1. Sn2Cu2O5 (tin copper oxide) in Pna21, No. 33: ML-r2SCAN longitudinal sound speed 5.31 km/s
2. Cd4OS3 in P-43m, No. 215: ML-r2SCAN shifted to the HSE06 gap efficiency of an ideal solar cell 0.5 μm thick by direct absorption 26.5 %
3. Al2Se2Te in I41md, No. 109: ML-r2SCAN+rVV10 vibrational free energy (100 K) 31.3 meV/atom
4. rubidium tin bromide (RbSnBr3) in R3m, No. 160: ML-r2SCAN and r2SCAN+rVV10 refractive index 2.13